Values estimated by a neural network for materials that may not exist (not calculations)

BCuTe2 (I-42d), copper vacancy diffusion, ion charge: 2, path: the easiest / ML-HSE06 on a learned potential's paths / E_mig 0.8 eV
N5Sr5Ta (Pbcm), strontium vacancy diffusion, ion charge: 2, path: the easiest / ML-r2SCAN on a learned potential's paths / E_mig 1.0 eV
Ti35N36 (P-31m), N migration by the interstitial mechanism, path: the easiest / ML-r2SCAN on a learned potential's paths / E_mig 2.0 eV
Ge4O9Sr (Pmmn), strontium vacancy diffusion, ion charge: 2, path: the easiest / ML-r2SCAN on a learned potential's paths / E_mig 1.7 eV
Ag5Ga4Zn (C2/m), zinc vacancy diffusion, path: the easiest / ML-r2SCAN on a learned potential's paths / E_mig 0.7 eV
Li2Sr3Zn2P4 (P-3m1), Li migration by the vacancy mechanism, charge: 1, path: the easiest / ML-HSE06 on a learned potential's paths / E_mig 0.9 eV
AlCdIn3TeAs4 (R3m), Cd migration by the interstitial mechanism, charge: 2, path: the easiest / ML-r2SCAN on a learned potential's paths / E_mig 0.4 eV
OSr (Pbcm), strontium vacancy diffusion, ion charge: 2, path: the easiest / ML-HSE06 on a learned potential's paths / E_mig 1.1 eV
N2OTaY (P1), interstitial yttrium diffusion, ion charge: 2, path: the easiest / ML-HSE06 on a learned potential's paths / E_mig 1.5 eV
P2S (C2/c), phosphorus vacancy diffusion, path: the easiest / ML-r2SCAN on a learned potential's paths / E_mig 0.6 eV
Lu2Hf2O7 (Fd-3m), O migration by the vacancy mechanism, charge: -2, path: the easiest / ML-HSE06 on a learned potential's paths / E_mig 0.6 eV
CuLi2N4O12 (P2_1/c), lithium vacancy diffusion, ion charge: 1, path: the easiest / ML-r2SCAN on a learned potential's paths / E_mig 0.6 eV
Ho2O7Si2 (P2_1/c), holmium vacancy diffusion, ion charge: 3, path: the easiest / ML-r2SCAN on a learned potential's paths / E_mig 1.8 eV
ScSi3 (P6_3/mmc), interstitial silicon diffusion, path: the easiest / ML-r2SCAN on a learned potential's paths / E_mig 0.3 eV
IrMgO4 (C2/c), magnesium vacancy diffusion, ion charge: 2, path: the easiest / ML-HSE06 on a learned potential's paths / E_mig 1.2 eV
BiCs4O5Sb (P-1), oxygen vacancy diffusion, ion charge: -2, path: the easiest / ML-HSE06 on a learned potential's paths / E_mig 0.6 eV
CaCl4CuNa (Pnma), chlorine vacancy diffusion, ion charge: -1, path: the easiest / ML-HSE06 on a learned potential's paths / E_mig 0.3 eV
MoO6SiV2 (P1), interstitial molybdenum diffusion, ion charge: 1, path: the easiest / ML-HSE06 on a learned potential's paths / E_mig 1.3 eV
Ni3O5Si (Pnma), oxygen vacancy diffusion, ion charge: 1, path: the easiest / ML-HSE06 on a learned potential's paths / E_mig 1.2 eV
BeCr2S4 (Fd-3m), interstitial sulfur diffusion, path: the easiest / ML-HSE06 on a learned potential's paths / E_mig 0.4 eV
Ti4Al3Si (P4/mmm), Al migration by the vacancy mechanism, path: the easiest / ML-r2SCAN on a learned potential's paths / E_mig 0.8 eV
Ga3P4Sc (I-42m), interstitial scandium diffusion, ion charge: 3, path: the easiest / ML-HSE06 on a learned potential's paths / E_mig 1.1 eV
FrU(PO4)2 (P-3m1), U migration by the vacancy mechanism, charge: 2, path: the easiest / ML-r2SCAN+U on a learned potential's paths / E_mig 2.8 eV
PPt2Sc (P6_222), platinum vacancy diffusion, path: the easiest / ML-r2SCAN on a learned potential's paths / E_mig 1.5 eV